Surrogate-model predictions

* ZnSe (F-43m), Ga migration by the interstitial mechanism, zinc-blende, charge +3: ML-r2SCAN meta-GGA migration barrier 1.2 eV
* Cu2O (Pn-3m), Nb migration by the interstitial mechanism, cuprite, charge +2: surrogate HSE06 hybrid DFT migration barrier 0.79 eV
* α-quartz GeO2, C_i migration, 4+ charge state: ML-HSE06 hybrid DFT migration barrier 1.33 eV
* rutile TiO2, Ga_i migration, 1+ charge state: estimated HSE06 hybrid DFT migration barrier 0.84 eV
* InP, migration of the Na_In–V_In pair, 5- charge state: ML-r2SCAN meta-GGA migration barrier 1.69 eV
* tetragonal SnO, C_i migration, 2+ charge state: ML-predicted r2SCAN meta-GGA migration barrier 1.07 eV
* CaF2 (Fm-3m), Hf migration by the vacancy mechanism, fluorite-type, on Ca's site, paired with a vacancy of Ca, charge -2: ML-predicted r2SCAN meta-GGA migration barrier 2.53 eV
* 3C-SiC, Ti_i migration, 2+ charge state: surrogate r2SCAN meta-GGA migration barrier 2.54 eV
* Al2O3 (R-3c), Mn migration by the interstitial mechanism, corundum, charge 0: surrogate r2SCAN meta-GGA migration barrier 2.36 eV
* monoclinic ZrO2, As_i migration, 1+ charge state: surrogate r2SCAN meta-GGA migration barrier 2.69 eV
* ZnTe, P_i migration, 3+ charge state: ML-estimated HSE06 hybrid DFT migration barrier 1.13 eV